Estimated by a model fitted to DFT

Q: What does surrogate r2SCAN+rVV10 give for Fd-3m LaRu2(100) on R-3m KLaO2(10-14) (remark: this method failed a lab check: work of separation)?
A: The work of separation is 1.63 J/m2.

Task: estimate the surrogate r2SCAN+rVV10 result for a TaN(11$\bar{2}$0) [P$\bar{6}$m2]/TiAl(001) junction.
Answer: work of separation 4.87 J/m2

Q: What does surrogate r2SCAN+rVV10 give for a TbZn(111)/WS$_{2}$(0001) junction (remark: this method failed a lab check: work of separation)?
A: The work of separation is 1.62 J/m2.

Q: What does surrogate r2SCAN+rVV10 give for a Cu$_{3}$TaS$_{4}$(110)/BiO$_{2}$(100) junction?
A: The work of separation is 1.03 J/m2.

Task: estimate the surrogate r2SCAN+rVV10 result for a Co$_{2}$B(211)/Ta$_{2}$N(10$\bar{1}$0) junction.
Answer: work of separation 4.23 J/m2

Q: What does surrogate r2SCAN+rVV10 give for P-62m TaN(11-20) on P-1 HfZrO4(110) [baddeleyite (110)] (remark: this method failed a lab check: work of separation)?
A: The work of separation is 1.33 J/m2.

Q: What does surrogate r2SCAN+rVV10 give for P4/mmm Sr2Nb5O9(001) on Cmcm YSi(001)?
A: The work of separation is 1.46 J/m2.

Q: What does surrogate r2SCAN+rVV10 give for BeO(11$\bar{2}$0) covered by Cd(0001) (remark: this method failed a lab check: a work of adhesion's change between two substrates)?
A: The work of separation is 0.35 J/m2.

Task: estimate the surrogate r2SCAN+rVV10 result for an Ir(111)/Pt$_{3}$Ge$_{2}$(100) junction.
Answer: work of separation 3.52 J/m2

Task: estimate the surrogate r2SCAN+rVV10 result for a ScAl$_{3}$C$_{3}$(0001)/Sm$_{2}$O$_{2}$S(0001) junction.
Answer: work of separation 1.54 J/m2

Task: estimate the surrogate r2SCAN+rVV10 result for a ScGe$_{2}$(021)/GaP(110) junction (remark: this method failed a lab check: work of separation).
Answer: work of separation 1.3 J/m2

Task: estimate the surrogate r2SCAN+rVV10 result for an AcH$_{2}$(110)/TiSi$_{2}$(010) [Cmcm] junction.
Answer: work of separation 1.67 J/m2

Q: What does surrogate r2SCAN+rVV10 give for a Nb(110)/Sr$_{2}$NBr(0001) junction (remark: this method failed a lab check: work of separation)?
A: The work of separation is 0.68 J/m2.

Q: What does surrogate r2SCAN+rVV10 give for a Co$_{2}$B(110)/NbO(100) junction?
A: The work of separation is 4.56 J/m2.

Task: estimate the surrogate r2SCAN+rVV10 result for a NbO(100)/LaPt$_{2}$(100) junction.
Answer: work of separation 3.03 J/m2

Task: estimate the surrogate r2SCAN+rVV10 result for R-3m Sb(0001) on Fd-3m PrPt2(111).
Answer: work of separation 1.82 J/m2